{"formula": "orthorhombic Li2BeSnTe4", "sg": "Pmn21", "xc": "ML-r2SCAN", "electronic permittivity by r2SCAN": 7.0}
{"formula": "orthorhombic Na4TeBr2", "sg": "Cmmm", "xc": "ML-r2SCAN", "electronic permittivity": 3.1}
{"formula": "tetragonal CaGa2O(BO3)2", "sg": "P4/nnc", "xc": "ML-r2SCAN+U and HSE06", "electronic permittivity": 2.7}
{"formula": "orthorhombic Ba3SiS5", "sg": "Pnma", "xc": "ML-HSE06", "electronic permittivity": 4.6}
{"formula": "triclinic Li3Ta3TeO12", "sg": "P1", "xc": "ML-HSE06", "electronic permittivity": 4.2}
{"formula": "MnTa2O6", "sg": "P21/c", "xc": "ML-HSE06, on the structure from r2SCAN+U", "electronic permittivity": 4.7}
{"formula": "monoclinic KTa3O8", "sg": "P21/c", "xc": "ML-r2SCAN", "electronic permittivity": 4.2}
{"formula": "monoclinic USn2H2S6O2", "sg": "C2", "xc": "ML-HSE06", "electronic permittivity": 5.4}
{"formula": "trigonal La6MgGe2Se14", "sg": "P3", "xc": "ML-r2SCAN", "electronic permittivity by r2SCAN": 7.7}
{"formula": "orthorhombic La2SiO4S", "sg": "Pbcm", "xc": "ML-r2SCAN", "electronic permittivity": 4.6}
{"formula": "cubic Cs4Zn4Te3S3", "sg": "Fm-3m", "xc": "ML-r2SCAN and r2SCAN+rVV10", "electronic permittivity": 4.8}
{"formula": "monoclinic Ag2BeSiSe4", "sg": "Cc", "xc": "ML-r2SCAN", "electronic permittivity by r2SCAN": 6.9}
{"formula": "monoclinic In2FeP3O12", "sg": "P21/c", "xc": "ML-r2SCAN", "electronic permittivity": 3.2}
{"formula": "cubic RaSiO3", "sg": "Pm-3m", "xc": "ML-r2SCAN", "electronic permittivity by r2SCAN": 4.4}
{"formula": "monoclinic NaFeP2O7", "sg": "P21", "xc": "ML-HSE06", "electronic permittivity": 2.9}
{"formula": "triclinic Al11O15N", "sg": "P1", "xc": "ML-HSE06", "electronic permittivity": 3.0}
{"formula": "rhombohedral Te2O3", "sg": "R-3c", "xc": "ML-HSE06", "electronic permittivity": 6.4}
{"formula": "orthorhombic CaAl2S4", "sg": "Fddd", "xc": "ML-r2SCAN", "electronic permittivity": 4.5}
{"formula": "rhombohedral GePd2S4", "sg": "R3m", "xc": "ML-r2SCAN", "electronic permittivity by r2SCAN": 10}
{"formula": "Na3VO4", "sg": "P-43n", "xc": "ML-r2SCAN", "electronic permittivity": 2.5}
{"formula": "AcCrTeO6", "sg": "P-31c", "xc": "ML-r2SCAN+U and HSE06", "electronic permittivity": 3.7}
{"formula": "rhombohedral Cs2TiMo3O12", "sg": "R-3m", "xc": "ML-r2SCAN", "electronic permittivity by r2SCAN": 5.1}
{"formula": "orthorhombic ZrSi2O6", "sg": "Pbcn", "xc": "ML-HSE06", "electronic permittivity": 3.2}
{"formula": "rhombohedral SrNbAg2OF9", "sg": "R3m", "xc": "ML-HSE06", "electronic permittivity": 2.8}